Estimates, from a fitted model

Columns: ML-estimated Poisson's ratio; ML-estimated thermal conductivity [W m⁻¹ K⁻¹]; ML-estimated shear modulus G [GPa]; ML-estimated coefficient of linear thermal expansion [ppm/K]; ML-estimated bulk modulus [GPa]
B2SiPd5, 0.36 22.3 54 12 188
Sr(HO)2, 0.24 8.1 19.6 14 31.8
Sc2Co7, 0.33 19.2 55 11 148
Zr0.6Ta0.4B1.97, 0.15 95 238 5.7 258
Lu6ScSiC4 (P6_3/mmc), 0.21 5.1 73 8 110
Li2Dy2Sn3Ge2C3, 0.27 13.1 38.7 12 73
MgTbPS, 0.23 3.02 47.5 12 72
Ge0.98Si0.02C1.017B0.019, 0.17 134 151 3.7 186
La2.7Ho0.3NbO7, 0.27 0.95 64 10 113